The ML-estimated band-gap energy of BaCeCuS₂.₉Se₀.₁ is 2.1 electron volts.

In Be1 F3 K1, ML-estimated band gap is 10.9 electron volts.

The room-temperature ML-estimated fundamental gap for Cr3 F14 Li5 is approximately 3.75 eV.

InP₀.₈Sb₀.₂ has an ML-estimated band gap of approximately 0.92 electron volts.

Lab notebook, p. 12: Hf2 O13 Pb4 Ta2, ML-estimated band gap = 3.79 eV

Re: ML-estimated energy gap of Bi2 Cd1 Se4
It's 0.64 eV.

Answer: the room-temperature ML-estimated band gap of Fe4 O11 Sc2 Sr2 is 1.40 eV.

Right, the ML-estimated fundamental band gap of EuSc0.6Tm0.4CuSe3 is 1.32 eV.

Figure 3. Structure of Ba3 Co2 O6, whose ML-estimated bandgap is 0.84 electron-volts.

The standard ML-estimated band gap of Li₁.₂Cu₀.₈ZnSnS₄ is 2.12 eV.

Recall that the ML-estimated bandgap of Ag2 Ga2 S1 Te3 is 1.68 eV.

Here, CaSn0.53Si0.47O3 has an ML-estimated band gap of 4.15 eV.

# ML-estimated band gap of Y3ONSe1.98S0.02: 3.0 electron-volts

The room-temperature ML-estimated band gap in Ir0.67O0.3S1.7 is 0.76 eV.

Gd1 In3 Se6's ML-estimated band gap is 1.0 electron-volts.

# ML-estimated forbidden gap of Rb1 Se5 Tl3: 1.25 eV